Compound & Functional & Remark & Result \\
\hline
AlInN$_{2}$ (010) [Pmc2$_{1}$] [wurtzite (10-10)]/GaSb (110) [F$\bar{4}$3m] heterointerface & ML-r2SCAN+rVV10 with HSE06 band edges & - & valence band lineup (AlInN$_{2}$ measured from GaSb) -1.78 eV \\
Ca$_{2}$Si (001) [Pnma]/Y$_{2}$SiO$_{5}$ (10$\bar{1}$) [C2/c] heterointerface & ML-r2SCAN+rVV10 with HSE06 band edges & - & valence band lineup (Ca$_{2}$Si measured from Y$_{2}$SiO$_{5}$) 5.08 eV \\
C2/c Nb2O5(001) on P21/c Bi2O3(10-1) & ML-r2SCAN+rVV10 with HSE06 band edges & - & valence band lineup (Nb$_{2}$O$_{5}$ measured from Bi$_{2}$O$_{3}$) -1.48 eV \\
OsAl$_{2}$ (001) [I4/mmm]/MnPS$_{3}$ (001) [C2/m] heterointerface & ML-r2SCAN+rVV10 with HSE06 band edges & - & valence band lineup (OsAl$_{2}$ measured from MnPS$_{3}$) 1.53 eV \\
LaOF (100) [P4/nmm]/HfO$_{2}$ (210) [Pca2$_{1}$] heterointerface & ML-r2SCAN+rVV10 with HSE06 band edges & - & valence band lineup (LaOF measured from HfO$_{2}$) 0.11 eV \\
SiS$_{2}$ (100) [Ibam]/InP (111)A [F$\bar{4}$3m] heterointerface, fit 3 & ML-r2SCAN+rVV10 with HSE06 band edges & - & valence band lineup (SiS$_{2}$ measured from InP) -2.30 eV \\
GeO$_{2}$ (100) [P4$_{2}$/mnm]/OsSb$_{2}$ (010) [Pnnm] heterointerface & ML-r2SCAN+rVV10 with HSE06 band edges & - & valence band lineup (GeO$_{2}$ measured from OsSb$_{2}$) -2.87 eV \\
Pmn21 Cu2MgSiSe4(010) on P4mm BaTiO3(110) & ML-r2SCAN+rVV10 with HSE06 band edges & - & valence band lineup (Cu$_{2}$MgSiSe$_{4}$ measured from BaTiO$_{3}$) 2.28 eV \\
RuIn$_{3}$ (001) [P4$_{2}$/mnm]/MoSe$_{2}$ (0001) [P6$_{3}$/mmc] heterointerface, fit 2 & ML-r2SCAN+rVV10 with HSE06 band edges & - & valence band lineup (RuIn$_{3}$ measured from MoSe$_{2}$) 0.80 eV \\
P-3m1 HfSe2(0001) on I4/mmm CaO2(001) & ML-r2SCAN+rVV10 with HSE06 band edges & - & valence band lineup (HfSe$_{2}$ measured from CaO$_{2}$) 0.72 eV \\
CaMg$_{2}$Bi$_{2}$ (0001) [P$\bar{3}$m1]/WS$_{2}$ (0001) [P6$_{3}$/mmc] heterointerface & ML-r2SCAN+rVV10 with HSE06 band edges & - & valence band lineup (CaMg$_{2}$Bi$_{2}$ measured from WS$_{2}$) 1.75 eV \\
YCuS$_{2}$ (001) [Pnma]/PbSe (100) [Fm$\bar{3}$m] heterointerface, fit 2 & ML-r2SCAN+rVV10 with HSE06 band edges & - & valence band lineup (YCuS$_{2}$ measured from PbSe) -1.31 eV \\
Ga$_{2}$O$_{3}$ (01$\bar{1}$2) [R$\bar{3}$c]/4H SiC (0001)A heterointerface & ML-r2SCAN+rVV10 with HSE06 band edges & - & valence band lineup (Ga$_{2}$O$_{3}$ measured from SiC) -2.66 eV \\
CdTe (110) [F$\bar{4}$3m]/LiNbO$_{2}$ (0001) [P6$_{3}$/mmc] heterointerface & ML-r2SCAN+rVV10 with HSE06 band edges & - & valence band lineup (CdTe measured from LiNbO$_{2}$) -1.52 eV \\
SrO$_{2}$ (001) [I4/mmm]/KTbS$_{2}$ (10$\bar{1}$4) [R$\bar{3}$m] heterointerface & ML-r2SCAN+rVV10 with HSE06 band edges & 4f levels left out & valence band lineup (SrO$_{2}$ measured from KTbS$_{2}$) -1.10 eV \\
P42/mnm MgF2(110) on Pnma SnS(100) & ML-r2SCAN+rVV10 with HSE06 band edges & - & valence band lineup (MgF$_{2}$ measured from SnS) -6.64 eV \\